Machine-learning estimates for known or invented materials (not calculations).

KLiZrS3 (C2/m) | ML-DFT (r2SCAN) | hole mass 1.04 m_e
Cmcm Sr₂Ta₂O₇ (010) with a Fm3̄m Cs₂SnCl₆ (110) overlayer, coincidence cell 2 | ML-r2SCAN+rVV10 with HSE06 band edges | valence offset (film less substrate) -1.18 eV
GaGeO₃ (Cc), temp. 300 K | ML-DFT (r2SCAN) | isotopically pure lattice thermal conductivity 7.2 W/(m K)
junction between β-Ga₂O₃ and β-Al₁.₅Ga₀.₅O₃ on a (010) β-Ga₂O₃ substrate | an ML model of a dielectric-dependent hybrid+SOC (remark: this method failed a lab check) | electron barrier from the first layer into the second 1.46 eV
Rb2NpZrO6 (Fm-3m) | ML-hybrid DFT (HSE06) | predicted band gap 3.66 eV
KCaYbBr₆ (P3̄1c) | ML-r2SCAN+U+rVV10 | hole mass 5.5 m_e
FrLiWO₄ (Iba2) | ML-DFT (r2SCAN) | static permittivity 5.94
YAu3Al2 (Cmmm), Au and Al on each other's sites, charge: 0 | ML-DFT (r2SCAN) | energy to exchange two nearby atoms 0.63 eV